Surrogate-model predictions

Task: estimate the ML-r2SCAN+rVV10 result for MoB2(10-14) grown on RbF(100) (remark: this method failed a lab check: work of separation).
Answer: work of separation 0.61 J/m²

Task: estimate the ML-r2SCAN+rVV10 result for Ir2P(100) grown on VIr3(100).
Answer: work of separation 8.06 J/m²